These calculated values have been blurred a little, so none is exact.

We consider Si0.5Ge0.5 on (111) Si with Zn substitution for either Ge or Si at the interface (0.65 x 10^14 cm^-2) (remark: the alloy is an ordered stand-in), for which the approximate DFT (r2SCAN) segregation energy from bulk Si is -0.5 eV.
The impurity segregation energy (interface minus bulk GaAs) obtained with approximate DFT (r2SCAN) for Zn in place of Ga or In at the interface of In0.25Ga0.75As on GaAs(001) (1.56×10¹⁴ per cm²) is -0.1 eV.
At the approximate DFT (r2SCAN) level, the segregation energy from bulk Ge for the sodium interstitial defect at the interface formed by GaAs on the (001) face of germanium (1.55 x 10^14 cm^-2) is about -0.10 eV.
With approximate hybrid DFT (HSE06), the impurity segregation energy (interface minus bulk GaP) for Na as an interstitial at the interface of GaP on Si(001) (1.69×10¹⁴ per cm²) is -0.32 eV.
We consider Te in place of As at the interface of In0.25Ga0.75As on GaAs(001) (1.56×10¹⁴ per cm²), for which the approximate hybrid DFT (HSE06) impurity segregation energy (interface minus bulk In0.25Ga0.75As) is about 0.02 eV.
